compound, space group, system, method, remark, result
Ba0.5Pb0.5HfO3/BaSn0.25Ti0.75O3 on BaSnO3(001), -, -, an ML model of a dielectric-dependent hybrid with spin–orbit coupling, this method failed a lab check, conduction band offset Ec(second layer) − Ec(first layer) -1.44 eV
tetragonal W₂La₃N₆, I4/mmm, -, ML-DFT-r2SCAN, -, bulk modulus 187 GPa
Ti2SiAs, Cmcm, -, ML-DFT-r2SCAN, -, ΔHf -0.87 eV per atom
tetragonal IrBaLiF₆, I4̄, -, ML-DFT-r2SCAN, -, electron band mass 5.8 mₑ
orthorhombic MnCuAl₂O₅, Pmn2₁, -, ML-r2SCAN+U, -, bulk modulus 166 GPa
orthorhombic Tl₄Ti₂Ca₃S₂O₁₅, P2₁2₁2₁, -, ML-DFT-HSE06, -, estimated band gap 4.28 eV
orthorhombic MnBiSrO₅, Pbca, -, ML-DFT-HSE06, -, estimated band gap 2.89 eV
monoclinic AgLi₃BrCl₃, C2/m, -, ML-r2SCAN0, -, ε(0) 8.2
trigonal LiCsTeBr₆, P312, -, ML-r2SCAN+rVV10, -, hole effective mass 12.5 mₑ
monoclinic RhAgO₂, P2₁/m, -, ML-DFT-r2SCAN, -, bulk modulus 157 GPa
monoclinic Cr₂CoRaO₈, C2/m, -, ML-r2SCAN+U, -, hole effective mass 3.7 mₑ
HfZn2 on ZnO(0001), -, -, ML-r2SCAN with HSE06 band edges, this method failed a lab check, n-SBH -0.94 eV
hexagonal AlMn₄C₃, P6₃/mmc, "one carbon and one aluminum atom with their lattice sites swapped, charge: 0", ML-DFT-r2SCAN, -, formation energy of a pair of neighbouring anti-site defects 3.86 eV
triclinic C₁₀H₁₆O₅, P1, -, ML-r2SCAN+rVV10, -, electron band mass 6.4 mₑ
monoclinic W₂LaTlO₈, C2/c, -, ML-DFT-r2SCAN, -, hole effective mass 2.49 mₑ
cubic PdBaSrH₆, F4̄3m, -, ML-DFT-r2SCAN, -, electron band mass 0.48 mₑ